Ca2RhGa2 [#92]; ML-DFT (r2SCAN); elastic constant (C13) 45 GPa
Cu5GaP [#123]; ML-DFT (r2SCAN); elastic constant (C13) 116 GPa
Yb2AuSe4 [I4/mmm]; ML-DFT (r2SCAN); elastic constant (C13) 35 GPa
CuZrAs2 [#166]; ML-DFT (r2SCAN); elastic constant (C13) 77 GPa
YPdPt2 [#123]; ML-DFT (r2SCAN); elastic constant (C13) 135 GPa
Y2Fe4As3Co [#115]; ML-DFT (r2SCAN); elastic constant (C13) 86 GPa
Y3In3Pt [Imm2]; ML-DFT (r2SCAN); elastic constant (C13) 46 GPa
Ni6GeSe7 [#91]; ML-r²SCAN+rVV10; elastic constant (C13) 69 GPa
Y4Ho6Co3Cu6Rh3 [Pmma]; ML-DFT (r2SCAN); elastic constant (C13) 65 GPa
Mg4Ir2PtZn [#166]; ML-DFT (r2SCAN); elastic constant (C13) 65 GPa
ScZn2 [P6/mmm]; ML-DFT (r2SCAN); elastic constant (C13) 49 GPa
Ba3Ca2Pd2 [C2/m]; ML-DFT (r2SCAN); elastic constant (C13) 12 GPa
Ca2PdSn [P21/m]; ML-DFT (r2SCAN); elastic constant (C13) 31 GPa
YNiRh2B [#123]; ML-DFT (r2SCAN); elastic constant (C13) 105 GPa
O12H12CdI2N2 [#15]; ML-r²SCAN+rVV10; elastic constant (C13) 21 GPa
KTiS2 [R-3m]; ML-DFT (r2SCAN); elastic constant (C13) 33 GPa
Y2ZnSi [#11]; ML-DFT (r2SCAN); elastic constant (C13) 47 GPa
Co4CuGa5 [#123]; ML-DFT (r2SCAN); elastic constant (C13) 140 GPa
La5ScN6 [#12]; ML-DFT (r2SCAN); elastic constant (C13) 83 GPa
Sc5Cu2Bi [P4/mmm]; ML-DFT (r2SCAN); elastic constant (C13) 58 GPa
La3Sc2Mn [P321]; ML-DFT (r2SCAN); elastic constant (C13) 18 GPa
K8Ga6Sb3Pt4O4 [#25]; ML-DFT (r2SCAN); elastic constant (C13) 22 GPa
C2H12AlN2O11As3 [#9]; ML-r²SCAN+rVV10; elastic constant (C13) 26 GPa
NpAlCo3SnS3 [#36]; ML-DFT (r2SCAN); elastic constant (C13) 55 GPa